Properties predicted by machine learning for possibly hypothetical materials.

- Al0.9375Ga0.0625N/In0.125Al0.375Ga0.5N on Al0.6875Ga0.3125N(0001): ML-HSE06+SOC (remark: this method failed a lab check) CBM of the second layer relative to the first layer -1.28 eV
- Hf2Zr4Ta10C6N5 (Cm, #8): ML-DFT-r2SCAN electrical resistivity at 300 K 27.1 uOhm cm
- CoV2O6 (P-1, #2): ML-PBEsol+U static εr 16.8
- amorphous 49SiO2-41SrO-10TiO2 (mol%): an ML model of a learned potential density (d) 3.43 g/cc
- Sc20Sn10B3Sb3N2 (P-3m1): ML-DFT-r2SCAN heat of formation -0.92 eV per atom
- Hf3GeO8 (P-43m, #215), In_Hf defect: ML-r2SCAN with HSE06 band edges (remark: further charges may be stable) charge-state transition level (0/1-) referenced to the VBM 0.97 eV
- BaCoTe2O8 (C2/m, #12): ML-r2SCAN+U static εr 9.9
- C8HKN4O2(10-2) surface (P21/c, #14): ML-r2SCAN+rVV10 E_vac − E_VBM 5.97 eV